Surrogate-model predictions

surrogate r²SCAN+rVV10 gives Ag2ZnSnS4(001) with a CaGeN2(001) overlayer a work of separation of 1.2 J/m².

surrogate r²SCAN+rVV10 predicts that P21/m Nb2Se3(10-1) on C2/m Pt3Si(110) has a work of separation of 1.1 J/m².

surrogate r²SCAN+rVV10 predicts that BaI2(100) with a tetragonal ZrO2(100) overlayer has a work of separation of 0.42 J/m².

surrogate r²SCAN+rVV10 predicts that TiAl(101)/TiN(110) (remark: this method has passed no lab check, and failed one on pairs that react) has a work of separation of 3.48 J/m².

surrogate r²SCAN+rVV10 gives Ir2P(111) with an Ag(111) overlayer a work of separation of 2.48 J/m².

surrogate r²SCAN+rVV10 predicts that P4mm PbTiO3(100) on Pnma LaScO3(100) has a work of separation of 1.84 J/m².

surrogate r²SCAN+rVV10 gives SiGe(110) with a HoAs(100) overlayer (remark: this method failed a lab check: work of separation) a work of separation of 1.22 J/m².

surrogate r²SCAN+rVV10 predicts that CrB4(001) with a Mo2C(010) overlayer has a work of separation of 5.58 J/m².

surrogate r²SCAN+rVV10 predicts that Ir3Si(110) with a Fe3Si(110) overlayer has a work of separation of 5.1 J/m².

surrogate r²SCAN+rVV10 gives CoO(100) with a monoclinic Ga2O3(100) overlayer a work of separation of 2.17 J/m².

surrogate r²SCAN+rVV10 gives TlBiS2(0001) with a Hf(0001) overlayer (remark: this method failed a lab check: work of separation) a work of separation of 0.77 J/m².

surrogate r²SCAN+rVV10 predicts that Pm-3m LaCd(111) on P-3m1 MgBr2(0001) (remark: this method failed a lab check: work of separation) has a work of separation of 0.44 J/m².

surrogate r²SCAN+rVV10 predicts that RbErS2(0001) with a BaAgP(0001) overlayer has a work of separation of 0.91 J/m².

surrogate r²SCAN+rVV10 gives SrBi2O4(100) with a LuPd(111) overlayer (remark: this method failed a lab check: work of separation) a work of separation of 1.05 J/m².

surrogate r²SCAN+rVV10 gives CsF(100) with a Zr5Te6(10-11) overlayer (remark: this method failed a lab check: work of separation) a work of separation of 0.38 J/m².

surrogate r²SCAN+rVV10 gives Ir(111) on CoSi(110) (FeSi structure) (remark: this method has passed no lab check, and failed one on pairs that react) a work of separation of 4.06 J/m².

surrogate r²SCAN+rVV10 gives orthorhombic CsPbBr3(010) with a BeO(10-10) overlayer a work of separation of 0.6 J/m².

surrogate r²SCAN+rVV10 predicts that LaFeO3(100) with a MoC(11-20) overlayer (remark: this method failed a lab check: work of separation) has a work of separation of 1.51 J/m².

surrogate r²SCAN+rVV10 gives Cr(111) with a TaSe3(10-2) overlayer a work of separation of 2.16 J/m².

surrogate r²SCAN+rVV10 gives CoGa3(001) with a SrMg(110) overlayer a work of separation of 2.1 J/m².

surrogate r²SCAN+rVV10 gives P-43m Cu3NbS4(100) on Fm-3m MgO(100) a work of separation of 0.67 J/m².

surrogate r²SCAN+rVV10 predicts that GdTaO4(010) with a TiN(100) overlayer (remark: this method failed a lab check: work of separation) has a work of separation of 1.07 J/m².

surrogate r²SCAN+rVV10 predicts that Cu3Al(001) with an YCu5(10-10) overlayer has a work of separation of 2.99 J/m².

surrogate r²SCAN+rVV10 predicts that HfSi2(001) with a Sb2Te(0001) overlayer has a work of separation of 0.79 J/m².

surrogate r²SCAN+rVV10 gives Pt(111)/IrO2(101) (remark: this method has passed no lab check, and failed one on pairs that react) a work of separation of 2.15 J/m².

surrogate r²SCAN+rVV10 gives NbIr(101) with a Ti(10-10) overlayer a work of separation of 4.72 J/m².

surrogate r²SCAN+rVV10 gives Ga(010)/MgTiO3(10−14) (remark: this method failed a lab check: a work of adhesion's change between two substrates) a work of separation of 0.63 J/m².

surrogate r²SCAN+rVV10 gives TiGa3(001) with a Cu2SnTe3(101) overlayer a work of separation of 1.58 J/m².

surrogate r²SCAN+rVV10 predicts that Fm-3m CoSi2(111) on Fm-3m Na2O(111) (remark: this method failed a lab check: work of separation) has a work of separation of 1.18 J/m².

surrogate r²SCAN+rVV10 gives HfGeTe4(010) with a MoN(10-11) overlayer (remark: this method failed a lab check: work of separation) a work of separation of 1.06 J/m².

surrogate r²SCAN+rVV10 gives MgBr2(0001) with a Sm2O2Te(101) overlayer a work of separation of 0.35 J/m².

surrogate r²SCAN+rVV10 gives MgTi2O5(001) with a monoclinic MoO2(10-1) overlayer (remark: this method failed a lab check: work of separation) a work of separation of 1.84 J/m².